Estimates for ideal, clean interfaces

* BP(111)B on top of RuAs2(001): ML-predicted r2SCAN+rVV10 W_sep 2.4 J/m^2
* P4/nmm CuMnAs(001) on Fm-3m LaMg3(100): ML-predicted r2SCAN+rVV10 W_sep 2.61 J/m^2
* Cu(111) on top of SrAgP(10-14): ML-predicted r2SCAN+rVV10 (remark: this method failed a lab check: work of separation) W_sep 1.64 J/m^2
* YAg(110) on top of TlF(001): ML-predicted r2SCAN+rVV10 (remark: this method failed a lab check: work of separation) W_sep 1.9 J/m^2
* CaAgP(10-10) on top of RuGa2(001): ML-predicted r2SCAN+rVV10 W_sep 2.25 J/m^2
* CoAl(110)/rutile-type ZnF2(110) interface: ML-predicted r2SCAN+rVV10 (remark: this method failed a lab check: a work of adhesion's change between two substrates) W_sep 0.73 J/m^2
* TbZn(110) on top of LaSn3(110): ML-predicted r2SCAN+rVV10 W_sep 1.97 J/m^2
* Be(10-10) on top of Cr3C(010): ML-predicted r2SCAN+rVV10 W_sep 5.23 J/m^2
* Ti5Te4(110) on top of Tc(0001): ML-predicted r2SCAN+rVV10 W_sep 2.38 J/m^2
* P4/mmm TiAl(101) on Pm-3m ScRh3(111): ML-predicted r2SCAN+rVV10 W_sep 4.93 J/m^2
* R-3c MgCO3(10-14) on R-3c ScBO3(10-14): ML-predicted r2SCAN+rVV10 W_sep 1.92 J/m^2
* HfN(100) on top of Ag2BaSnS4(001): ML-predicted r2SCAN+rVV10 (remark: this method failed a lab check: work of separation) W_sep 1.59 J/m^2
* Pm-3m TbZn(100) on Pm-3m Ni3Si(111): ML-predicted r2SCAN+rVV10 W_sep 3.56 J/m^2
* ZrGe2(001) on top of MgF2(100): ML-predicted r2SCAN+rVV10 (remark: this method failed a lab check: work of separation) W_sep 0.5 J/m^2
* TiN(100) on top of LiZnP(110): ML-predicted r2SCAN+rVV10 (remark: this method failed a lab check: work of separation) W_sep 0.94 J/m^2
* In(101) on top of Pd4S(001): ML-predicted r2SCAN+rVV10 W_sep 3.06 J/m^2
* TiRe(100) on top of Ta4N5(100): ML-predicted r2SCAN+rVV10 W_sep 4.55 J/m^2
* TbPO4(100) on top of AlSb(110): ML-predicted r2SCAN+rVV10 W_sep 0.93 J/m^2
* Pm-3m ZrRu(111) on Pnma PtGe(001): ML-predicted r2SCAN+rVV10 W_sep 3.92 J/m^2
* K2S(110) on top of Ba2ZrS4(001): ML-predicted r2SCAN+rVV10 W_sep 0.6 J/m^2
* YGa2(0001) on top of Ho(0001): ML-predicted r2SCAN+rVV10 W_sep 2.91 J/m^2
* MnPd(110) on top of ZnCl2(100): ML-predicted r2SCAN+rVV10 (remark: this method failed a lab check: work of separation) W_sep 1.02 J/m^2
* rhombohedral Ga2O3(10-11) on top of AlGaN2(010) [wurtzite (10-10)]: ML-predicted r2SCAN+rVV10 W_sep 1.86 J/m^2
* NbGa3(101) on top of K2PtS2(011): ML-predicted r2SCAN+rVV10 (remark: this method failed a lab check: work of separation) W_sep 0.69 J/m^2
* I4/mcm W2B(211) on Fm-3m HgPo(110): ML-predicted r2SCAN+rVV10 W_sep 2.33 J/m^2
* Sr2Ge(001) on top of Pr2O2S(01-11): ML-predicted r2SCAN+rVV10 W_sep 0.67 J/m^2
* Hf(10-10) on top of HfMo2(110): ML-predicted r2SCAN+rVV10 W_sep 4.48 J/m^2
* I4/mmm Pr2O2Te(103) on Fm-3m RbF(100): ML-predicted r2SCAN+rVV10 W_sep 0.47 J/m^2
* P21/c HfO2(11-1) on P3121 BiPO4(10-10): ML-predicted r2SCAN+rVV10 W_sep 1.5 J/m^2
* Ni(001)/Ti-terminated Mn5Si3-type Ti5Si3(0001) interface: ML-predicted r2SCAN+rVV10 (remark: this method has passed no lab check, and failed one on pairs that react) W_sep 4.77 J/m^2
* Fm-3m Fe3Al(100) on P4/nmm PbBrF(001): ML-predicted r2SCAN+rVV10 (remark: this method failed a lab check: work of separation) W_sep 0.83 J/m^2
* I4/mmm In(001) on I4/mmm TiAl3(001): ML-predicted r2SCAN+rVV10 W_sep 2.23 J/m^2